Estimated by a model fitted to DFT

Within estimated HSE06, F on O's site next to interstitial Na in monoclinic HfO2 (space group P21/c) is found to have a binding energy associated with F_O(+1) + Na_i(+1) → F_O–Na_i(+2) of -0.17 eV.

Within ML-predicted HSE06, Ti on the Be sublattice in the first coordination shell of the Ga_Be substitutional defect in wurtzite BeO (space group P63mc) (remark: shallow levels aren't counted) is found to have a transition level above valence band (+3/+2) of 3.19 eV.

I on O's site next to Y on Si's site in α-quartz SiO2 was studied in ML-estimated HSE06 (remark: shallow levels aren't counted), where its thermodynamic charge transition level (+1/0) from the valence band equals 2.37 eV.

Within surrogate HSE06, the In_C substitutional defect next to Mg substituting for C in 4H-SiC is found to have a binding energy (positive if they attract) (In_C(0) + Mg_C(0) → In_C–Mg_C(0)) of 1.78 eV.